Machine-learning estimates, not calculations

Compound & Symmetry & Case & Method & Result \\
\hline
SiC & P63mc & interstitial titanium diffusion, 4H, charge +4 & estimated HSE06 & migration energy 2.49 eV \\
tetragonal ZrO2 & - & +2 state of interstitial Ni atoms & ML-predicted r2SCAN & kinetic barrier to long-range diffusion 2.28 eV \\
GaP & F-43m & +1 state of As in interstitial configuration, zinc-blende & surrogate r2SCAN & migration energy 0.6 eV \\
zinc-blende ZnSe & - & mobile interstitial Ta in the +2 charge state & estimated HSE06 & migration energy 1.29 eV \\
HfO2 & - & -5 state of Y on the Hf site paired with a Hf vacancy, polar orthorhombic & ML-predicted r2SCAN & energy barrier for diffusion (excluding formation) 2.87 eV \\
Si3N4 & P63/m & Se migration by the vacancy mechanism, β-phase, on N's site, paired with a vacancy of N, charge +2 & ML-predicted r2SCAN & rate-limiting migration barrier 5.05 eV \\
In2O3 & Ia-3 & diffusing Nb interstitials in the +5 charge state, bixbyite & ML-estimated HSE06 & migration barrier 1.54 eV \\
θ-Al2O3 & - & interstitial Te atom in the 0 charge state & ML-predicted r2SCAN & kinetic barrier to long-range diffusion 0.31 eV \\
fluorite-type CoSi2 & - & Re_Si + V_Si complex & estimated r2SCAN & rate-limiting migration barrier 2.2 eV \\
Si & Fd-3m & Cr_i^+2, diamond-cubic & ML-estimated HSE06 & rate-limiting migration barrier 0.86 eV \\
HfZrO4 & Pc & mobile interstitial Cr in charge state +1, ordered ferroelectric & surrogate r2SCAN & migration barrier 2.24 eV \\
ZnS & F-43m & Al on interstitial sites [+3], zinc-blende & estimated r2SCAN & energy barrier for diffusion (excluding formation) 1.32 eV \\
HfSiO4 & - & +3 state of the interstitial Nb atom, zircon-type & ML-HSE06 & hopping barrier for long-range diffusion 0.75 eV \\
CaF2 & Fm-3m & As_i with charge -1, fluorite-type & ML-estimated r2SCAN & rate-limiting migration barrier 0.75 eV \\
Y2O3 & Ia-3 & 0 state of interstitial Se, bixbyite & ML-r2SCAN & energy barrier for diffusion (excluding formation) 1.02 eV \\
ZnTe & - & 0 state of W on interstitial sites, zinc-blende & ML-r2SCAN & migration enthalpy 1.2 eV \\
orthorhombic Si2N2O & - & interstitial Mg atoms in charge state 0 & surrogate r2SCAN & energy barrier for diffusion (excluding formation) 0.74 eV \\
germanium & - & K_i, q = +1 & ML-HSE06 & migration barrier 1.39 eV \\
tetragonal SrTiO3 & - & interstitial Te atoms in charge state +2 & surrogate r2SCAN & diffusion barrier 1.22 eV \\
TiO2 & I41/amd & +2 state of Te on interstitial sites, anatase & ML-estimated HSE06 & migration energy 1.34 eV \\
BeO & P63mc & Fe migration by the vacancy mechanism, wurtzite, on Be's site, paired with a vacancy of Be, charge -2 & ML-predicted r2SCAN & kinetic barrier to long-range diffusion 2.18 eV \\
SnO2 & - & interstitial N, q = -1, rutile & surrogate r2SCAN & long-range migration barrier 1.43 eV \\
C & - & mobile interstitial O carrying total charge +2, diamond-cubic & ML-estimated HSE06 & migration barrier 4.17 eV \\
GeO2 & P3121 & interstitial silver diffusion, α-quartz, charge +2 & surrogate r2SCAN & migration barrier 0.26 eV \\
AlAs & - & diffusing Au interstitials in charge state +1, zinc-blende & ML-estimated r2SCAN & activation energy for migration 0.43 eV \\
MgO & Fm-3m & 0 state of O-site Se with an adjacent O vacancy, rock-salt & surrogate r2SCAN & activation energy for migration 4.88 eV \\
BN & F-43m & interstitial Lu diffusion, zinc-blende, charge +3 & ML-predicted HSE06 & diffusion barrier 2.8 eV \\
Ga2O3 & C2/m & +5 state of interstitial Bi atoms, β-phase & surrogate r2SCAN & activation energy for migration 1.87 eV \\
CdTe & F-43m & C_Cd bound to a nearest-neighbour Cd vacancy carrying total charge 0, zinc-blende & ML-HSE06 & diffusion barrier 2.14 eV \\
YF3 & Pnma & 0 state of interstitially diffusing Zr, orthorhombic & estimated r2SCAN & migration barrier 1.1 eV \\